Output of a DFT surrogate for real and hypothetical materials (not simulated directly)

Calculations on crystalline VW on an Al2O3 substrate, interfacial oxygen 7 nm⁻² with ML-DFT-r2SCAN (remark: a learned potential made the glass) yield a rigid work of separation of 1.9 J/m2.

With ML-HSE06+D3, we obtain for orthorhombic K7AsO2 in No. 63 an estimated bandgap energy of 1.0 eV.

With ML-r²SCAN+rVV10 with HSE06 band edges, we obtain for ML ZrNCl on a Hf(0001) electrode (remark: this method failed a lab check) a barrier height ΦBn of -0.2 eV.

With ML-DFT-r2SCAN, we obtain for Cd3Pb on a ZrO2 substrate (remark: a learned potential made the glass; this method failed a lab check) an effective work function (EWF) of 4.0 eV.

Calculations on astatine replacing tellurium in rhombohedral bismuth telluride in No. 166 (in the growth that favours it most) with ML-r²SCAN+rVV10 with HSE06 band edges (remark: further charges may be stable) yield a defect formation enthalpy with the Fermi energy at midgap of 0.5 eV.

Calculations on an InAlAs (In content 68.75%)/AlAsP (P content 43.75%) heterostructure, strained to GaAs (001) with ML-HSE06 + spin-orbit coupling (remark: this method failed a lab check) yield a CBO (AlAs0.5625P0.4375 relative to In0.6875Al0.3125As) of 0.1 eV.

With ML-r²SCAN+rVV10, we obtain for a Pb(111)/LiTaO3(10−10) stack (remark: this method failed a lab check) an ideal work of separation of 0.3 J/m2.

With ML-DFT-HSE06, we obtain for monoclinic Na(CH4ON2)Br·H2O in No. 5 a high-frequency dielectric constant ε∞ of 2.3.